{"compound": "β-Al0.5Ga1.5O3/β-Al1.25Ga0.75O3 on β-Al1.25In0.5Ga0.25O3(010)", "method": "an ML model of a dielectric-dependent hybrid + spin-orbit coupling", "remark": "this method failed a lab check", "electron barrier from the first layer into the second [eV]": 0.80}
{"compound": "orthorhombic Sc2Se3(001)/orthorhombic Al4CO4(010)", "method": "ML-r²SCAN+rVV10 with HSE06 band edges", "valence offset (film less substrate) [eV]": 2.44}